# Learned estimates of DFT results for known or invented materials (not calculations)

crystal, symmetry, case, theory, remark, result
"amorphous Co–Hf–Ca–B (61 at.% Co, 17 at.% Hf, 4 at.% Ca and 18 at.% B)", -, -, ML-r2SCAN, a learned potential made the glass, formation energy relative to the pure elements -0.10 eV atom⁻¹
Y₂C/AlGaSb₂(001) interface, -, -, ML-r2SCAN with HSE06 band edges, this method failed a lab check, electron injection barrier 0.13 eV
VS₃, P6₃/mmc, "v_S migration, path: the easiest", ML-r2SCAN on a learned potential's paths, -, migration energy ΔE_m 0.78 eV
Nb7Ge, Cmcm, (001) surface, ML-r2SCAN+rVV10, -, vacuum work function 4.33 eV
Au₂YCuO₆, C2/c, -, ML-r2SCAN+U, -, formation energy -1.21 eV atom⁻¹
Ir(001) on top of VSi₂(11−21), -, -, ML-r2SCAN+rVV10, this method failed a lab check, interface separation energy 5.30 J/m2
a-Al₀.₆Ta₀.₄O₁.₇/monolayer MoS₂ heterojunction, -, -, ML-r2SCAN with hybrid band edges, a learned potential made the glass; this method failed a lab check, conduction band offset (insulator minus the semiconductor) 1.78 eV
InP/In0.125Al0.875As on AlAs(110), -, -, ML-HSE06 with spin–orbit coupling, this method failed a lab check, valence band offset E_v(first layer) − E_v(second layer) 0.17 eV
Al₆Mg₆K₂AsI₅O₃₀, C2/m, -, ML-r2SCAN, -, electron band mass 1.32 m_e
In₂Nb₂Si₃O₁₂, P2, -, ML-r2SCAN, without LO-TO splitting, highest phonon wavenumber at q = 0 (without LO–TO splitting) 1137 cm⁻¹
a-Al₂O₃ with a MoPd metal gate, -, -, ML-r2SCAN, a learned potential made the glass, ideal work of separation with unrelaxed surfaces 1.30 J/m2
YLa₃Se₆, R-3, -, ML-r2SCAN+rVV10, -, "isotopically pure average lattice thermal conductivity at room temperature (r2SCAN, BTE) 2.27 W m⁻¹ K⁻¹"
ZnSiO₃ (zinc metasilicate), C2/c, -, ML-r2SCAN, -, electron band mass 0.43 m_e
Al₄GaAs₅, P3m1, As monovacancy (VAs), ML-DD-RSH-CAM, further charges may be stable, E(0/+1) - E_VBM 1.28 eV
(10-10)-oriented TiBaTe₃ surface, P6₃/mmc, -, ML-r2SCAN+rVV10, -, vacuum work function 4.14 eV
CsSbSe₂, Fd-3m, -, ML-r2SCAN, -, optical dielectric constant 8.0
Sn₂Ga₂O₅, R3, -, ML-r2SCAN+rVV10, -, formation energy -1.75 eV atom⁻¹
(11-20)-oriented NiCo₃MnTe₅ surface, R3m, -, ML-r2SCAN, -, vacuum work function 4.76 eV
Ni₇La₁₆Zr₆, Cm, -, ML-LDA, -, bulk modulus B_0 48.9 GPa
InPbRbTe₃, Cmcm, -, ML-HSE06, -, optical dielectric constant 8.8
(112)-oriented Au₂AgBa₈P surface, Pmm2, -, ML-r2SCAN, -, vacuum work function 2.34 eV
"InₓGa₁₋ₓAs (x = 0.125)/InAs₁₋ₓPₓ (x = 0.875), (110) orientation, at the in-plane lattice constant of GaAs", -, -, ML-HSE06 with spin–orbit coupling, this method failed a lab check, valence band offset E_v(first layer) − E_v(second layer) 0.19 eV
"AlₓGa₁₋ₓN (x = 0.1875)/Mg₀.₁₈₇₅Cd₀.₁₈₇₅Zn₀.₆₂₅O, (0001) orientation, at the in-plane lattice constant of GaN", -, -, ML-HSE06 with spin–orbit coupling, this method failed a lab check, valence band offset E_v(first layer) − E_v(second layer) -0.13 eV
PbHf0.5Ge0.5O3/La0.5Y0.5ScO3 on LaScO3(001), -, -, an ML model of a dielectric-dependent hybrid with spin–orbit coupling, this method failed a lab check, valence band offset E_v(first layer) − E_v(second layer) 0.74 eV
Pmn21 Ag3PS4(010) on Fm-3m LiCl(100), -, -, ML-r2SCAN+rVV10 with HSE06 band edges, -, valence band offset E_v(film) − E_v(substrate) 2.02 eV
Ca₂K₆IO₆F, Cmmm, -, ML-r2SCAN+rVV10, -, hole effective mass 4.5 m_e
amorphous La49Si26Ti25 oxide, -, -, an ML model of a learned potential, -, density ρ 4.95 g cm⁻³
La₃SbSe₃, R3c, "neutral Se monovacancy (VSe), selenium chemical potential at its upper limit", ML-r2SCAN+rVV10, -, E_f 4.40 eV
SrSi₂SnRh₄, I4/mmm, -, ML-PBEsol with spin–orbit coupling, -, bulk resistivity at room temperature 17.2 μΩ-cm
amorphous Ti64Pd36, -, -, ML-r2SCAN, a learned potential made the glass, formation energy relative to the pure elements -0.31 eV atom⁻¹
amorphous Si₀.₅₉W₀.₂₄Al₀.₁₇Ox, -, -, ML-r2SCAN+rVV10, a learned potential made the glass, formation energy relative to the pure elements -2.73 eV atom⁻¹
"InAs/In₀.₄₃₇₅Al₀.₅₆₂₅As₀.₃₁₂₅P₀.₁₈₇₅Sb₀.₅, (001) orientation, at the in-plane lattice constant of InP₀.₈₇₅Sb₀.₁₂₅", -, -, ML-HSE06 with spin–orbit coupling, this method failed a lab check, valence band offset E_v(first layer) − E_v(second layer) -0.08 eV